Formula  Symmetry  Functional  Remark  Result
InAlAs (81.25% In)/InGaP (75% In) heterostructure, coherently strained to (001)-oriented InP  -  ML-HSE06 + spin-orbit coupling  this method failed a lab check  valence band step from In0.75Ga0.25P to In0.8125Al0.1875As 0.34 eV
C4H8Br3AlO  P-1  ML-r²SCAN+rVV10  -  electron effective mass 2.18 m_0
Ho7Cu7NiRh3  P31m  ML-DFT (r2SCAN)  -  formation energy per atom -0.46 eV atom⁻¹
P-3m1 BaMg2Sb2(0001)/P4/nmm BiOBr(001) interface  -  ML-r²SCAN+rVV10  this method failed a lab check  separation work 0.30 J m⁻²
Ba2NiGe2O7  P-42_1m  ML-DFT (r2SCAN)  without LO-TO splitting  highest phonon wavenumber at q = 0 (without LO–TO splitting) 831 1/cm
Pd(001) on Ta-ended TaN(10−12) (tungsten carbide structure)  -  ML-r²SCAN+rVV10  this method failed a lab check  ideal work of separation (W_sep) 4.99 J m⁻²
La0.5Y0.5InO3/BaZrO3 on LaScO3(001)  -  an ML model of a dielectric-dependent hybrid + spin-orbit coupling  this method failed a lab check  conduction band step from La0.5Y0.5InO3 to BaZrO3 -0.09 eV
Ca3BeSe4  I-42m  ML-DFT (r2SCAN)  -  high-frequency dielectric constant ε_∞ (r2SCAN) 4.31